To the reader: each result here is what a machine-learned model estimates the named functional would give, not a calculation or measurement. Some random noise has been added.

As for interstitial Mo and a single H interstitial side by side in Ge (Fd-3m) (remark: all defects neutral), the defect-pair binding energy with ML-predicted HSE06 comes out at 2.2 eV.
Property: trap binding energy (last interstitial only, all species neutral, positive if trapped); system: germanium containing a single Nb interstitial attached to a dopant-vacancy complex of composition BeV; ML-predicted HSE06 value: 2.7 eV.
The ML-predicted HSE06 functional places the interstitial-to-cluster binding energy for a vacancy decorated with four Zn on adjacent substitutional sites in Ge (Fd-3m) with an extra vanadium atom between lattice sites attached (remark: all defects neutral) at 2.08 eV.
Evaluating the binding energy (energy released when two neutral defects form a neutral pair) for the Au-on-Ge substitution next to the Y-on-Ge substitution in SiGe with ML-predicted HSE06 gives 0.9 eV.
The value we adopt for the ML-predicted HSE06 total binding energy of the dopant-decorated vacancy CZnV in silicon (remark: all defects neutral) is 2.16 eV.
Result for an interstitial Sc atom immediately neighbouring one Mn atom in place of a host Si atom in SiGe (F-43m), ML-predicted HSE06 level, association energy (energy released on pairing, with all species neutral): 2.5 eV.
With the ML-predicted HSE06 functional, the stepwise interstitial binding energy for a monovacancy with three Al substituted in its first shell in Ge (Fd-3m) with interstitial Hf attached (remark: all defects neutral) works out to 1.9 eV.
System: the Hf-on-Si substitution directly beside the B_Ge substitutional defect in SiGe (F-43m); functional: ML-predicted HSE06; pairing energy (isolated neutral defects minus neutral pair, positive if bound): about 1.0 eV.
Here the defect binding energy (pair and separate parts all uncharged, positive means bound) for Sc on a host lattice site and Zr at an interstitial site in adjacent positions in the Si lattice is given by ML-predicted HSE06 as about 2.3 eV.
What does ML-predicted HSE06 give for the neutral binding energy (referenced to the two isolated neutral defects, positive if pairing is favoured) of an interstitial C atom immediately neighbouring a single Fe atom replacing Ge in SiGe? 1.93 eV.
Note that the ML-predicted HSE06 defect binding energy (pair and separate parts all uncharged, positive means bound) for a single vanadium atom replacing Si immediately neighbouring the Br-on-Si substitution in SiGe (F-43m) is 1.5 eV.
Result for a monovacancy with three Al substituted in its first shell in germanium with one W atom in an interstitial position attached, ML-predicted HSE06 level, interstitial trapping energy (energy before capture minus energy after, neutral charge states throughout): 3.8 eV.
Density functional theory with ML-predicted HSE06 puts the association energy (energy released on pairing, with all species neutral) for a defect pair in SiGe, ordered as zinc blende (the real alloy is random) with one Sc atom in place of a host Si atom next to Be substituting for Si at 0.9 eV.
We consider the vacancy-centred SnSV cluster in silicon, for which the ML-predicted HSE06 full dissociation energy (cost of separating the cluster into a vacancy and individual dopants, all neutral) is about 4.0 eV.
The ML-predicted HSE06 prediction for the binding energy (drop in energy from two distant neutral defects to one neutral pair) of an interstitial Ag atom as a nearest neighbour of an interstitial Cr atom in SiGe, ordered as zinc blende (the real alloy is random) is 0.5 eV.
ML-predicted HSE06 puts the interstitial detachment energy (cost of moving the added interstitial far from the cluster, all species neutral) for Ge (Fd-3m) containing a single N interstitial attached to a complex of one vacancy and three Bi on adjoining lattice sites at about 1.59 eV.
Using ML-predicted HSE06, we find that the pair binding energy (energy of the isolated neutral defects minus that of the neutral pair) for Zr on the Si sublattice and an extra Pd atom between lattice sites on neighbouring sites in Si (Fd-3m) is 1.8 eV.
